Approximate values: calculated results with some random noise added.

For WSTe on PdS2, the ΔEc (WSTe relative to PdS2) expected from approximate r2SCAN+rVV10 with HSE06 band edges is about 0.83 eV.
The approximate r2SCAN (VASP, relaxed) prediction for the electron Schottky barrier shift ΔφBn of the Sb-for-Si substitution at plane 4, site 4 (4-fold coordinated by Si) in a-Ti0.50Si0.50-on-Si contact sample 1 is about -0.5 eV.
In the case of C on Si's site next to interstitial O in alpha-quartz SiO2 (P3221) (remark: C_Si–O_i(-2) is lower with its parts further apart), the (0/2−) thermodynamic transition level below the conduction band edge from approximate hybrid DFT (HSE06) is 3.46 eV.
What does approximate r2SCAN+rVV10 with HSE06 band edges give for the ΔEv (AlNbO4 relative to Te) of the AlNbO4(20-1) [C2/m]/Te(10-10) [P3121] heterojunction? about -1.3 eV.
The ΔEm ([0 1 0] direction) for H migration by the interstitial mechanism in Si2N2O (Cmc21, orthorhombic, charge -1), according to approximate DFT (r2SCAN), is 1.1 eV.
The ideal work of separation (W_sep) for P63/mmc Ta2AlC(0001) on Fm-3m MgO(100) (remark: this method failed a lab check: work of separation), according to approximate r2SCAN+rVV10, is 0.9 J m-2.
This section concerns Ti migration by the interstitial mechanism in WSe2 (P63/mmc, bulk 2H, charge +1, unpaired electrons: 3), whose 2D migration barrier in the (0 0 1) plane in approximate DFT (r2SCAN) is 1.24 eV.
As for Be interstitial migration in diamond-cubic carbon (q = +2), the ΔEm for 3D migration with approximate DFT (r2SCAN) comes out at 1.81 eV.
Here the upper bound on the 3D migration barrier for N interstitial migration in diamond-cubic elemental silicon (q = +1) (remark: The lowest form's or the saddle's largest moves, in the smaller cell and then in HSE06, add up to over 0.8 Å, so HSE06's value is less sure) is given by approximate DFT (r2SCAN) as 0.5 eV.
The segregation energy at the most favorable site obtained with approximate DFT (r2SCAN) for Nb in Rh at 650 K is -0.1 eV.
In approximate hybrid DFT (HSE06), the relative energy (Ge site in the 2nd Ge atomic layer vs. main interface site) associated with Ge on (001)-oriented Si0.25Ge0.75 with Mg occupying Ge or Si lattice sites at the interface (2D concentration of 1.59×10¹⁴ atoms per cm²) (remark: the alloy is an ordered stand-in) is -0.02 eV.
